Estimates from a network trained on simulations for possibly hypothetical materials (not simulated directly):

With ML-DFT (r2SCAN), we obtain for a-SiO2/(B,Sc)Ox/a-HfO2 (interlayer with B:Sc = 50:50 and 10.9×10¹⁴ cations cm⁻²) (remark: a learned potential made the glass; this method failed a lab check; the HfO2 is largely crystalline) a threshold shift of -0.173 V.